Machine-learning estimates for known or invented materials (not first-principles results)

β-(In$_{0.125}$Ga$_{0.875}$)$_2$O$_3$/β-Al$_{0.25}$In$_{0.25}$Ga$_{1.5}$O$_3$ heterojunction, coherently strained to (001)-oriented β-AlGaO$_3$
functional: an ML model of a dielectric-dependent hybrid+SOC
remark: this method failed a lab check
hole barrier from the first layer into the second: 0.0 eV

La$_{0.5}$Y$_{0.5}$GaO$_3$/BaTiO$_3$ heterojunction, coherently strained to (001)-oriented Sr$_{0.5}$Pb$_{0.5}$Zr$_{0.75}$Ge$_{0.25}$O$_3$
functional: an ML model of a dielectric-dependent hybrid+SOC
remark: this method failed a lab check
hole barrier from the first layer into the second: -0.4 eV

SrHfO3/Ba0.5Ca0.5TiO3 on SrTiO3(001)
functional: an ML model of a dielectric-dependent hybrid+SOC
remark: this method failed a lab check
hole barrier from the first layer into the second: -0.7 eV

β-AlGaO3/β-Al0.75In0.5Ga0.75O3 on β-Al0.5In0.25Ga1.25O3(010)
functional: an ML model of a dielectric-dependent hybrid+SOC
remark: this method failed a lab check
hole barrier from the first layer into the second: 0.0 eV

β-AlIn$_{0.5}$Ga$_{0.5}$O$_3$/β-Al$_{1.5}$In$_{0.25}$Ga$_{0.25}$O$_3$ heterojunction, coherently strained to ($\bar{2}$01)-oriented β-Al$_{0.5}$In$_{0.25}$Ga$_{1.25}$O$_3$
functional: an ML model of a dielectric-dependent hybrid+SOC
remark: this method failed a lab check
hole barrier from the first layer into the second: 0.4 eV

BaHf$_{0.25}$Ti$_{0.75}$O$_3$/SrHfO$_3$ heterojunction, coherently strained to (001)-oriented KTa$_{0.5}$Sb$_{0.5}$O$_3$
functional: an ML model of a dielectric-dependent hybrid+SOC
remark: this method failed a lab check
hole barrier from the first layer into the second: 0.5 eV

CaZr0.75Sn0.25O3/Ba0.5Sr0.5Zr0.25Sn0.75O3 on KNbO3(001)
functional: an ML model of a dielectric-dependent hybrid+SOC
remark: this method failed a lab check
hole barrier from the first layer into the second: 0.1 eV

β-Al$_{0.25}$In$_{0.5}$Ga$_{1.25}$O$_3$/β-AlGaO$_3$ heterojunction, coherently strained to (010)-oriented β-Al$_{1.25}$Ga$_{0.75}$O$_3$
functional: an ML model of a dielectric-dependent hybrid+SOC
remark: this method failed a lab check
hole barrier from the first layer into the second: 0.3 eV

AgNbO3/LaGa0.5Sc0.5O3 on Ba0.5Ca0.5Hf0.75Ge0.25O3(001)
functional: an ML model of a dielectric-dependent hybrid+SOC
remark: this method failed a lab check
hole barrier from the first layer into the second: 0.8 eV

SrSnO3/Sr0.5Pb0.5Zr0.25Sn0.75O3 on Ca0.5Pb0.5HfO3(001)
functional: an ML model of a dielectric-dependent hybrid+SOC
remark: this method failed a lab check
hole barrier from the first layer into the second: -1.2 eV

β-Al1.5In0.25Ga0.25O3/β-Al0.75Ga1.25O3 on β-Al0.75Ga1.25O3(001)
functional: an ML model of a dielectric-dependent hybrid+SOC
remark: this method failed a lab check
hole barrier from the first layer into the second: -0.2 eV

Sr$_{0.5}$Pb$_{0.5}$Zr$_{0.5}$Sn$_{0.5}$O$_3$/NaSbO$_3$ heterojunction, coherently strained to (001)-oriented BaSnO$_3$
functional: an ML model of a dielectric-dependent hybrid+SOC
remark: this method failed a lab check
hole barrier from the first layer into the second: 1.0 eV

LaAl$_{0.5}$Sc$_{0.5}$O$_3$/BaTiO$_3$ heterojunction, coherently strained to (001)-oriented Ba$_{0.5}$Sr$_{0.5}$Sn$_{0.25}$Ge$_{0.75}$O$_3$
functional: an ML model of a dielectric-dependent hybrid+SOC
remark: this method failed a lab check
hole barrier from the first layer into the second: -0.2 eV

β-(Al$_{0.75}$In$_{0.25}$)$_2$O$_3$/β-AlGaO$_3$ heterojunction, coherently strained to (001)-oriented β-Al$_{1.25}$In$_{0.5}$Ga$_{0.25}$O$_3$
functional: an ML model of a dielectric-dependent hybrid+SOC
remark: this method failed a lab check
hole barrier from the first layer into the second: -0.2 eV

β-Al$_{0.75}$In$_{0.25}$GaO$_3$/β-Al$_{0.75}$In$_{0.5}$Ga$_{0.75}$O$_3$ heterojunction, coherently strained to (001)-oriented β-Al$_{0.5}$In$_{0.25}$Ga$_{1.25}$O$_3$
functional: an ML model of a dielectric-dependent hybrid+SOC
remark: this method failed a lab check
hole barrier from the first layer into the second: -0.1 eV

β-Ga$_2$O$_3$/β-AlIn$_{0.25}$Ga$_{0.75}$O$_3$ heterojunction, coherently strained to (010)-oriented β-Al$_{0.25}$Ga$_{1.75}$O$_3$
functional: an ML model of a dielectric-dependent hybrid+SOC
remark: this method failed a lab check
hole barrier from the first layer into the second: 0.1 eV

β-Al1.5In0.5O3/β-Al0.75Ga1.25O3 on β-Al1.5In0.25Ga0.25O3(010)
functional: an ML model of a dielectric-dependent hybrid+SOC
remark: this method failed a lab check
hole barrier from the first layer into the second: -0.2 eV

Ba$_{0.5}$Pb$_{0.5}$SnO$_3$/Sr$_{0.5}$Pb$_{0.5}$HfO$_3$ heterojunction, coherently strained to (001)-oriented SrTiO$_3$
functional: an ML model of a dielectric-dependent hybrid+SOC
remark: this method failed a lab check
hole barrier from the first layer into the second: -0.7 eV

β-Al1.25Ga0.75O3/β-Al1.5In0.25Ga0.25O3 on β-Al1.25In0.25Ga0.5O3(−201)
functional: an ML model of a dielectric-dependent hybrid+SOC
remark: this method failed a lab check
hole barrier from the first layer into the second: -0.1 eV

K$_{0.5}$Na$_{0.5}$TaO$_3$/BiGa$_{0.25}$Sc$_{0.75}$O$_3$ heterojunction, coherently strained to (001)-oriented PbZr$_{0.5}$Ti$_{0.5}$O$_3$
functional: an ML model of a dielectric-dependent hybrid+SOC
remark: this method failed a lab check
hole barrier from the first layer into the second: -0.8 eV

β-(Al$_{0.375}$Ga$_{0.625}$)$_2$O$_3$/β-(In$_{0.125}$Ga$_{0.875}$)$_2$O$_3$ heterojunction, coherently strained to ($\bar{2}$01)-oriented β-Ga$_2$O$_3$
functional: an ML model of a dielectric-dependent hybrid+SOC
remark: this method failed a lab check
hole barrier from the first layer into the second: -0.2 eV

CaSn$_{0.75}$Ge$_{0.25}$O$_3$/CaHfO$_3$ heterojunction, coherently strained to (001)-oriented NaNb$_{0.75}$Sb$_{0.25}$O$_3$
functional: an ML model of a dielectric-dependent hybrid+SOC
remark: this method failed a lab check
hole barrier from the first layer into the second: -0.4 eV

Y$_{0.5}$Bi$_{0.5}$ScO$_3$/LaAl$_{0.75}$Lu$_{0.25}$O$_3$ heterojunction, coherently strained to (001)-oriented BaHf$_{0.5}$Sn$_{0.5}$O$_3$
functional: an ML model of a dielectric-dependent hybrid+SOC
remark: this method failed a lab check
hole barrier from the first layer into the second: 0.4 eV

NaTa0.25Sb0.75O3/KTaO3 on BiScO3(001)
functional: an ML model of a dielectric-dependent hybrid+SOC
remark: this method failed a lab check
hole barrier from the first layer into the second: -0.3 eV